Surrogate-model predictions

At the ML-estimated r2SCAN+rVV10 level, AlP(111)A with a Sr2NBr(0001) overlayer shows an interfacial work of separation of 0.79 J/m². At the ML-estimated r2SCAN+rVV10 level, KH(110) with a Pt2Si(100) overlayer (remark: this method failed a lab check: work of separation) shows an interfacial work of separation of 1.16 J/m². At the ML-estimated r2SCAN+rVV10 level, CaAg(111) with a Mo2N(001) overlayer shows an interfacial work of separation of 1.89 J/m². At the ML-estimated r2SCAN+rVV10 level, Pb(001) on BeAl2O4(101) (olivine structure) (remark: this method failed a lab check: a work of adhesion's change between two substrates) shows an interfacial work of separation of 0.53 J/m². At the ML-estimated r2SCAN+rVV10 level, Ti3O(0001) with a MoGe2(100) overlayer shows an interfacial work of separation of 4.05 J/m². At the ML-estimated r2SCAN+rVV10 level, I41/amd Sn(101) on P63mc PbI2(0001) [4H polytype] (remark: this method failed a lab check: work of separation) shows an interfacial work of separation of 0.25 J/m². At the ML-estimated r2SCAN+rVV10 level, the Ir(111)/thortveitite-type Sc2Si2O7(110) interface (remark: this method failed a lab check: a work of adhesion's change between two substrates) shows an interfacial work of separation of 0.96 J/m². According to ML-estimated r2SCAN+rVV10, the Zr(0001)/scheelite-type PbWO4(101) interface (remark: this method failed a lab check: a work of adhesion's change between two substrates) has an interfacial work of separation of 1.96 J/m². At the ML-estimated r2SCAN+rVV10 level, VB2(10-11) with an YCu5(10-10) overlayer shows an interfacial work of separation of 3.01 J/m². At the ML-estimated r2SCAN+rVV10 level, SrSn2As2(0001) with a TiSi(001) overlayer shows an interfacial work of separation of 1.05 J/m². According to ML-estimated r2SCAN+rVV10, ZnSnP2(100) with a ScAl3(100) overlayer (remark: this method failed a lab check: work of separation) has an interfacial work of separation of 1.52 J/m². According to ML-estimated r2SCAN+rVV10, LaOS(201) with a SrS2(112) overlayer has an interfacial work of separation of 0.84 J/m². According to ML-estimated r2SCAN+rVV10, P63/mmc MnSb(10-11) on Fm-3m YSe(100) has an interfacial work of separation of 1.38 J/m². At the ML-estimated r2SCAN+rVV10 level, Cu2CdSiTe4(110) with a RbTbS2(10-14) overlayer shows an interfacial work of separation of 0.52 J/m². At the ML-estimated r2SCAN+rVV10 level, trigonal Si3N4(10-10) with a ZrGe(110) overlayer (remark: this method failed a lab check: work of separation) shows an interfacial work of separation of 2.9 J/m². According to ML-estimated r2SCAN+rVV10, Pm-3m Ti3AlC(111) on Fd-3m LiZn(100) has an interfacial work of separation of 2.46 J/m².